Estimated by a model fitted to DFT

Ag3PS4(100) grown on Ag2BaGeS4(001) by ML-estimated r2SCAN+rVV10 => work of separation 0.7 J/m²
HgCdTe2(100) [zincblende (110)] grown on KI(100) by ML-estimated r2SCAN+rVV10 => work of separation 0.2 J/m²
TaGe2(10-10) grown on GaSb(110) by ML-estimated r2SCAN+rVV10 (remark: this method failed a lab check: work of separation) => work of separation 1.5 J/m²
Ag(111) grown on Pt2Si3(10-10) by ML-estimated r2SCAN+rVV10 => work of separation 1.9 J/m²
Tc(10-10) grown on Nb2GaC(0001) by ML-estimated r2SCAN+rVV10 => work of separation 5.4 J/m²
ZrGe2(010) grown on NbRu(111) by ML-estimated r2SCAN+rVV10 => work of separation 4.2 J/m²
film of La(001) on NaF(001) (rock salt type) by ML-estimated r2SCAN+rVV10 (remark: this method failed a lab check: a work of adhesion's change between two substrates) => work of separation 0.4 J/m²
HfRu(100) grown on ThNiSn(110) by ML-estimated r2SCAN+rVV10 (remark: this method failed a lab check: work of separation) => work of separation 3.8 J/m²
LaCu2(10-10) grown on ZrB2(0001) by ML-estimated r2SCAN+rVV10 => work of separation 4.6 J/m²
P-6m2 LiPd(10-10) on P63/mmc Zr(0001) by ML-estimated r2SCAN+rVV10 => work of separation 4 J/m²
AlGaAs2(100) [zincblende (110)] grown on Ba2SnO4(001) by ML-estimated r2SCAN+rVV10 => work of separation 0.7 J/m²
Ru5Si3(010) grown on YB12(100) by ML-estimated r2SCAN+rVV10 => work of separation 4.5 J/m²